Estimates, from a fitted model

Columns: ML-estimated atomic volume [Å³]; ML-estimated Debye θ [kelvins]; ML-estimated heat conductivity [W/(cm K)]; ML-estimated elastic modulus E [GPa]
Mn3SiOs: 12.85, 438, 0.08, 247
Zn3In2Cd2: 19.93, 191, 0.71, 51
P-43n Sn3Al3Na4IO12: 17.22, 343, 0.031, 64
AlRbH4: 17.65, 235, 0.026, 15.4
Ca8Ta2S12Se: 23.5, 296, 0.014, 66
BaSnHg0.47As0.53: 32.1, 189, 0.0079, 58
NdK5CS2NO8: 16.76, 304, 0.008, 43.7
Rh4Pd: 13.94, 441, 1.1, 314
Zr3Bi2: 23.7, 203, 0.035, 109
HSmSe2: 22.4, 206, 0.018, 51
SrNi0.96Mg0.04H4: 10.50, 411, 0.070, 79
Ba4NaAgO8: 17.01, 292, 0.012, 84
Fe3InN: 11.72, 422, 0.075, 243
Ru2Ti: 14.60, 372, 0.14, 214
CPOH2Se2F5: 15.27, 177, 0.010, 12.7
K13H6F3I2N: 25.2, 227, 0.011, 24.5
AgAlH8Cl4F4: 14.66, 198, 0.009, 13.1
P4/mbm Fe2Al7MnY6Si4: 18.58, 429, 0.026, 155
Ta0.8Bi2Mo0.2O6: 14.07, 290, 0.013, 109
Sr0.9988Eu0.0013H0.1F1.9: 15.94, 374, 0.041, 86
ScBe2B5O11: 9.14, 862, 0.10, 221
MnAg2F4: 14.09, 225, 0.011, 41.1
Cmce Sm5Si2As2: 25.0, 280, 0.019, 104
C5H2I3P: 21.3, 149, 0.025, 14.3
Ti0.4Nb0.6CoSi: 13.25, 511, 0.069, 312
Cd3Li12Si4: 16.38, 409, 0.09, 72
AlNaSBH3P2O9: 10.94, 517, 0.023, 85
Cu6Cd5Ge3Se2S12: 20.7, 267, 0.014, 69
P4/mmm Fe2NdSrO5: 12.71, 426, 0.034, 177
AlKPO4F: 12.09, 570, 0.029, 121
TmCrH4C6NO6: 11.87, 347, 0.019, 44.5
Sn4Cu3La: 21.1, 268, 0.22, 96